ML estimates for materials that may not exist (not first-principles results).

With ML-r²SCAN+U and HSE06, we obtain for Cu3(PO4)2 [C2/m] a static relative permittivity of 8.2. With ML-r²SCAN, we obtain for Na3Ag3P2Se3S3 [P213] a static relative permittivity of 11.0. Calculations on ferrous pyrophosphate (Fe2P2O7) [P21/c] with ML-r²SCAN+U and HSE06 yield a static relative permittivity of 9.5. With ML-r²SCAN and r²SCAN+rVV10, we obtain for Mg2TeS [P-4m2] a static relative permittivity of 7.0. With ML-r²SCAN, we obtain for CuPbTiO4 [Pnma] a static relative permittivity of 35.5. Calculations on C10H14Cl4 [P21] with ML-r²SCAN yield a static relative permittivity of 3.67. Calculations on La2NiTiO6 [P21/m] with ML-r²SCAN+U yield a static relative permittivity of 35.2. Calculations on La3CdAlS7 [P63] with ML-r²SCAN yield a static relative permittivity of 17.8. Calculations on Li8GeO6 [P63cm] with ML-HSE yield a static relative permittivity of 7.0. With ML-r²SCAN+U, with HSE06's ε∞, we obtain for C14H23NOSi [P-1] a static relative permittivity of 3.63. Calculations on Ba2YPuO6 [C2/m] with ML-r²SCAN and HSE06 yield a static relative permittivity of 23.1. With ML-r²SCAN and r²SCAN+rVV10, we obtain for RhSbO3 [R3m] a static relative permittivity of 13.4. With ML-r²SCAN, we obtain for Sr2Sc2O5 [Pbam] a static relative permittivity of 16.4. With ML-r²SCANh, we obtain for Hg2CrO4 [C2/c] a static relative permittivity of 13.8. Calculations on Gd2W2CrO12 [P212121] with ML-HSE yield a static relative permittivity of 7.0. Calculations on UV3O10 [Aea2] with ML-r²SCAN+U and HSE06 yield a static relative permittivity of 31.3. With ML-r²SCAN+U and HSE06, we obtain for Y3TiFe2CuO10 [P1] a static relative permittivity of 23.3. With ML-r²SCAN, we obtain for Ca6Bi2PC2NCl4 [Pnma] a static relative permittivity of 13.4. Calculations on LuTaO4 [P6222] with ML-r²SCAN yield a static relative permittivity of 20.2. Calculations on HfSn(BO3)2 [P1] with ML-r²SCAN yield a static relative permittivity of 18.3. With ML-r²SCAN, we obtain for La4O4S3 [Amm2] a static relative permittivity of 17.7. Calculations on Lu4HfO8 [Cmc21] with ML-r²SCAN+U and HSE06 yield a static relative permittivity of 11.4. Calculations on Na2KHoCl6 [P21/c] with ML-r²SCAN yield a static relative permittivity of 6.8. Calculations on NaCu3Te2 [R-3m] with ML-r²SCAN yield a static relative permittivity of 21.7. With ML-r²SCAN, we obtain for ZnAl2Se3O [P1] a static relative permittivity of 8.4. With ML-r²SCAN, we obtain for K2NaPO4 [Pnma] a static relative permittivity of 6.8. Calculations on Cs6Ru8O12(O2)3 [P-1] with ML-r²SCAN yield a static relative permittivity of 13.3. With ML-HSEsol, we obtain for Hf2As2P2Se7S7 [Pnn2] a static relative permittivity of 7.4. Calculations on CoGaFeO4 [R3m] with ML-r²SCAN+U and HSE06 yield a static relative permittivity of 12.2. Calculations on strontium yttrium niobate (Sr2YNbO6) [P21/c] with ML-r²SCANh yield a static relative permittivity of 30.2. With ML-r²SCAN+U and HSE06, we obtain for SrMgCuB2O6 [P1] a static relative permittivity of 8.0. With ML-r²SCAN and r²SCAN+rVV10, we obtain for RbCa2InGa4Se10 [P2/c] a static relative permittivity of 12.4.